Estimated by a model fitted to DFT

{"formula": "wurtzite AlN", "case": "Re on Al's site next to interstitial Cl", "xc": "surrogate HSE06", "remark": "shallow levels aren't counted", "transition level above valence band (+2/+1) [eV]": 1.98}
{"formula": "zinc-blende GaAs", "case": "Sn on Ga's site next to interstitial Li", "xc": "ML-estimated HSE06", "remark": "shallow levels aren't counted", "ε(+2/0) referenced to the valence band edge [eV]": 1.21}
{"formula": "monoclinic HfO2", "sg": "P21/c", "case": "nearest-neighbour configuration of the Li_i defect and a single Mo atom replacing Hf", "xc": "ML-predicted HSE06", "remark": "shallow levels aren't counted", "position of the 0/-2 level above the VBM [eV]": 5.19}
{"formula": "alpha-Al2O3", "sg": "R-3c", "case": "nearest-neighbour pair of one Ca atom in place of a host Al atom and Br at a site normally held by O", "xc": "ML-predicted HSE06", "remark": "shallow levels aren't counted", "position of the +1/0 level above the VBM [eV]": 1.11}
{"formula": "rutile SnO2", "sg": "P42/mnm", "case": "complex of In occupying one Sn site and interstitial Fe at nearest-neighbour separation", "xc": "ML-predicted HSE06", "remark": "shallow levels aren't counted", "location of ε(+2/+1) above the valence band edge [eV]": 1.32}
{"formula": "diamond cubic Si", "sg": "Fd-3m", "case": "Co at an interstitial site in the first coordination shell of the Bi-on-Si substitution", "xc": "ML-HSE06", "remark": "shallow levels aren't counted", "+1/0 level relative to the VBM [eV]": 0.83}
{"formula": "4H-SiC", "case": "F_C-O_C complex", "xc": "estimated HSE06", "remark": "shallow levels aren't counted", "+1/0 level, VBM-referenced [eV]": 2.64}
{"formula": "wurtzite GaN", "case": "substitutional C on the N site in the first coordination shell of one Cu atom in an interstitial position", "xc": "ML-predicted HSE06", "remark": "shallow levels aren't counted", "location of ε(+2/+1) above the valence band edge [eV]": 0.16}
{"formula": "β-Si3N4", "case": "first-neighbour pair formed by substitutional Lu on the Si site and an interstitial Fe atom", "xc": "ML-estimated HSE06", "remark": "shallow levels aren't counted", "ε(0/-1) referenced to the valence band edge [eV]": 3.72}
{"formula": "rutile TiO2", "case": "Be on Ti's site next to Ca on Ti's site", "xc": "ML-predicted HSE06", "remark": "shallow levels aren't counted", "transition level for -1/-2 relative to the VBM [eV]": 0.69}
{"formula": "diamond (C)", "case": "Be on C's site next to Bi on C's site", "xc": "ML-estimated HSE06", "remark": "shallow levels aren't counted", "transition level above valence band (0/-1) [eV]": 2.68}
{"formula": "zinc-blende ZnSe", "sg": "F-43m", "case": "In_Zn substitution next to niobium at a zinc site", "xc": "ML-HSE06", "remark": "shallow levels aren't counted", "ε(+2/+1) − E_V [eV]": 1.58}
{"formula": "zinc-blende SiGe", "case": "nearest-neighbour configuration of Ag on the Ge sublattice and a single Si vacancy, an ordered alloy", "xc": "ML-HSE06", "remark": "shallow levels aren't counted", "+1/0 level, VBM-referenced [eV]": 0.02}
{"formula": "hexagonal La2O3", "sg": "P-3m1", "case": "nearest-neighbour pair of C at a site normally held by La and one Na atom in an interstitial position", "xc": "ML-estimated HSE06", "remark": "shallow levels aren't counted", "energy of the -3/-4 transition above the valence band top [eV]": 4.14}
{"formula": "low quartz (SiO2)", "case": "complex of a Re atom occupying a Si site and an extra, interstitial F atom", "xc": "ML-predicted HSE06", "remark": "shallow levels aren't counted", "E(0/-1) − E_VBM [eV]": 5.53}
{"formula": "HfZrO4", "sg": "Pc", "case": "W on the Hf sublattice and substitutional Al on the Hf site on neighbouring sites, an ordered alloy", "xc": "ML-predicted HSE06", "remark": "shallow levels aren't counted", "thermodynamic +3/+2 level above the valence band [eV]": 0.27}
{"formula": "monoclinic ZrO2", "sg": "P21/c", "case": "Mg_Zr-Y_Zr pair", "xc": "ML-predicted HSE06", "remark": "shallow levels aren't counted", "-1/-3 charge-state transition energy above the VBM [eV]": 1.7}
{"formula": "beta-Ga2O3", "sg": "C2/m", "case": "C on O's site next to La on Ga's site", "xc": "ML-estimated HSE06", "remark": "shallow levels aren't counted", "ε(+2/+1) above the valence band maximum [eV]": 2.45}
{"formula": "orthorhombic Si2N2O", "case": "substitutional F on the N site adjacent to Al occupying one Si site", "xc": "estimated HSE06", "remark": "shallow levels aren't counted", "+1/-1 thermodynamic level (from VBM) [eV]": 3.82}
{"formula": "InGaZnO4", "sg": "P2/m", "case": "O_i defect next to one Cr atom in an interstitial position, an ordered alloy", "xc": "ML-predicted HSE06", "remark": "shallow levels aren't counted", "thermodynamic charge transition level (+3/+2) from the valence band [eV]": 0.97}
{"formula": "bixbyite In2O3", "case": "tungsten at an indium site paired with a Na_i interstitial", "xc": "surrogate HSE06", "remark": "shallow levels aren't counted", "energy of the +4/+3 transition above the valence band top [eV]": 2.23}
{"formula": "cubic BN", "case": "nearest-neighbor pair of interstitial Ni and a Ga atom occupying a B site", "xc": "estimated HSE06", "remark": "shallow levels aren't counted", "transition level above valence band (+2/+1) [eV]": 0.86}